Values estimated by a neural network for possibly hypothetical materials (not calculations)

Compound	Symmetry	Theory	Remark	Result
HgZnS2	R3m	ML-r²SCAN+rVV10	-	electron mass (in the ab plane) 0.108 m_e
Ni2CaAsP	P1	ML-DFT (r2SCAN)	probably metallic, and in good metals electrons carry most of the heat	minimum lattice thermal conductivity 1.04 W/(m K)